Values estimated by a neural network for possibly hypothetical materials (not calculations)

rhombohedral Cs14 O3 Te2 in R-3m; ML-DFT (r2SCAN); longitudinal wave velocity: 2.1 km s⁻¹
Na2Ag4Sn3P6 in P21/c; ML-DFT (r2SCAN); electronic band gap at the r2SCAN level without SOC: 0.5 eV
orthorhombic La1 Se1 Zn2 in Cmcm; ML-DFT (r2SCAN); Young's modulus E: 90 GPa
tetragonal Ba1 Pt1 Si2 Zn1 in P4/nmm; ML-DFT (r2SCAN); S-wave velocity VS: 2.5 km s⁻¹
monoclinic B3 Fe1 O6 in P2_1/c; ML-r2SCAN+U+rVV10; magnetic polarization J: 0.00 T
CoPdPt2 in P4/mmm; ML-DFT (r2SCAN); R at λ = 650 nm: 71 %
RbCu2SbBr6 in R-3; ML-r2SCAN with spin–orbit coupling; conduction-electron spin splitting: 0 meV
monoclinic Ag2 Ca1 Li3 in C2/m, neutral missing Ca atom, Ca-rich; ML-DFT (r2SCAN); formation energy before relaxation: 2.1 eV
Cd4SrBr10 in I4/m; ML-r2SCAN with spin–orbit coupling; conduction-electron spin splitting: 0 meV
tetragonal Ca6 N2 Te3 in I4/mmm; ML-r2SCAN+rVV10; m*_DOS,h: 1.9 m_e
cubic Al1 Ge4 Se8 in F-43m; ML-DFT (r2SCAN); C11: 66 GPa
monoclinic Ga8 Mo3 in C2/m; ML-DFT (r2SCAN); net magnetization: 0.00 Bohr magnetons per atom
hexagonal Ga2 La1 Ni4 Tm1 in P-6m2; ML-DFT (r2SCAN); C33: 121 GPa
CaHf2Pt9 in R-3m; ML-DFT (r2SCAN); R at λ = 650 nm: 59 %
tetragonal Br5 Co1 Mg2 in I4/mmm; ML-DFT (r2SCAN); vib. free energy (600 K): -193 meV/atom
CaPtTi6 in P4/mmm; ML-DFT (r2SCAN); E_coh per atom: 4.7 eV atom⁻¹
tetragonal Al1 Ca2 O6 Ta1 in P4mm; ML-r2SCAN shifted to the HSE06 gap; optical birefringence (λ → ∞): 0.026
Zn6GaHfTiO4N5 in Cc; ML-hybrid DFT (HSE06); predicted minimum direct band gap: 2.9 eV
orthorhombic Nb1 O10 Sb3 in Pbam; ML-DFT (r2SCAN); S-wave velocity VS: 3.9 km s⁻¹
orthorhombic Cl5 Pu1 Rb2 in Pnma; ML-r2SCAN+U shifted to the HSE06 gap; limiting efficiency of a 0.5-micrometre-thick solar cell based on the direct absorption spectrum: 0 %
PbC4N6 in Pnma, at 300 K; ML-DFT (r2SCAN); lattice heat conductivity: 1.0 W/(m K)
orthorhombic Pd1 Pt2 Sc2 Zn1 in Ibam; ML-DFT (r2SCAN); minimum plasma frequency: 2.6 eV
monoclinic At1 Br5 Ca6 I9 Sc1 in C2/m; ML-r2SCAN+rVV10; predicted minimum direct band gap with spin-orbit coupling: 2.5 eV
I41/amd CaCrO4(110) on P63/mmc Zr(10-11), fit 2; ML-r2SCAN+rVV10; smallest cross-interface atomic separation: 2.0 angstrom